# Properties predicted by machine learning for materials that may not exist (not simulated directly)

We ran ML-evGW0 on cubic strontium monoselenide in Fm-3m, cubic and found that its predicted bandgap is 4.18 eV. We ran ML-r²SCAN+rVV10 with HSE06 band edges on W on Nb's site in Ag3NbS4 in P-43m (remark: further charges may be stable) and found that its (+1/0) defect level above the top of the valence band is 1.27 eV. When monoclinic Pb3Zn2O8 in C2/m, monoclinic (T = 300 K) is calculated with ML-DFT (r2SCAN), the isotope-pure lattice thermal conductivity (LTC) is 6.6 W/(m·K). We ran ML-r²SCAN+rVV10 on a film of hexagonal PbI2 (0001) [4H polytype] on tetragonal LaCuOS (102) (remark: this method failed a lab check) and found that its work of separation W_sep is 0.35 J/m2. We ran ML-hybrid DFT (HSE06) on tetragonal ReScMgN4 in P4122, tetragonal and found that its predicted bandgap is 2.68 eV. We ran ML-DFT (r2SCAN) on Tl5Zn3SiPd4 in Pm and found that its ρ(300 K) is 37.0 μΩ·cm. We ran ML-DFT (r2SCAN) on a neutral vacant Zn site in triclinic In16Zn8Li16Se37S2 in P1, triclinic (Zn-rich limit) and found that its formation enthalpy is 1.86 eV. We ran ML-DFT (r2SCAN) on NaHo2(SO4)2F3 in C2/c and found that its clamped-ion dielectric permittivity ε(∞) is 2.65.